{"compound": "film of amorphous ZnN₀.₁₈O₀.₇₃ on Ge", "method": "ML-r²SCAN with hybrid band edges", "remark": "a learned potential made the glass; this method failed a lab check", "conduction-edge offset (Zn₁O₀.₇₃N₀.₁₈ relative to Ge) [eV]": 0.02}
{"compound": "film of amorphous P₀.₅Dy₀.₅O₀.₉₁N₀.₃₉ on 1L MoS₂", "method": "ML-r²SCAN with hybrid band edges", "remark": "a learned potential made the glass; this method failed a lab check; 4f levels left out", "conduction-edge offset (P₀.₅Dy₀.₅O₀.₉₁N₀.₃₉ relative to MoS₂) [eV]": 2.93}
{"compound": "amorphous Si0.6B0.4O1.8 on monolayer MoS2", "method": "ML-r²SCAN with hybrid band edges", "remark": "a learned potential made the glass; this method failed a lab check", "conduction-edge offset (Si₀.₆B₀.₄O₁.₈ relative to MoS₂) [eV]": 3.51}
{"compound": "film of amorphous Zr₀.₈Mg₀.₂O₁.₈ on 1L WS₂", "method": "ML-r²SCAN with hybrid band edges", "remark": "a learned potential made the glass; this method failed a lab check", "conduction-edge offset (Zr₀.₈Mg₀.₂O₁.₈ relative to WS₂) [eV]": 1.85}
{"compound": "amorphous B0.7La0.3O0.91N0.39 on Ge", "method": "ML-r²SCAN with hybrid band edges", "remark": "a learned potential made the glass; this method failed a lab check", "conduction-edge offset (B₀.₇La₀.₃O₀.₉₁N₀.₃₉ relative to Ge) [eV]": 3.20}
{"compound": "film of amorphous Si₀.₆B₀.₄O₁.₈ on Si", "method": "ML-r²SCAN with hybrid band edges", "remark": "a learned potential made the glass; this method failed a lab check", "conduction-edge offset (Si₀.₆B₀.₄O₁.₈ relative to Si) [eV]": 3.45}
{"compound": "amorphous Sc1O0.91N0.39 on GaN", "method": "ML-r²SCAN with hybrid band edges", "remark": "a learned potential made the glass; this method failed a lab check", "conduction-edge offset (Sc₁O₀.₉₁N₀.₃₉ relative to GaN) [eV]": 1.03}
{"compound": "film of amorphous Ho₀.₈Si₀.₂O₁.₃₇N₀.₁₅ on GaN", "method": "ML-r²SCAN with hybrid band edges", "remark": "a learned potential made the glass; this method failed a lab check; 4f levels left out", "conduction-edge offset (Ho₀.₈Si₀.₂O₁.₃₇N₀.₁₅ relative to GaN) [eV]": 1.82}
{"compound": "film of amorphous Al₂Zn₂O₅ on GaN", "method": "ML-r²SCAN with hybrid band edges", "remark": "a learned potential made the glass; this method failed a lab check", "conduction-edge offset (Al₂Zn₂O₅ relative to GaN) [eV]": 1.02}
{"compound": "film of amorphous CaGeO₃ on GaN", "method": "ML-r²SCAN with hybrid band edges", "remark": "a learned potential made the glass; this method failed a lab check", "conduction-edge offset (CaGeO₃ relative to GaN) [eV]": 1.27}
{"compound": "film of amorphous Nb₂Ti₂O₉ on GaAs", "method": "ML-r²SCAN with hybrid band edges", "remark": "a learned potential made the glass; this method failed a lab check", "conduction-edge offset (Nb₂Ti₂O₉ relative to GaAs) [eV]": 0.58}
{"compound": "amorphous Y0.9Hf0.1O1.55 on monolayer WSe2", "method": "ML-r²SCAN with hybrid band edges", "remark": "a learned potential made the glass; this method failed a lab check", "conduction-edge offset (Y₀.₉Hf₀.₁O₁.₅₅ relative to WSe₂) [eV]": 2.67}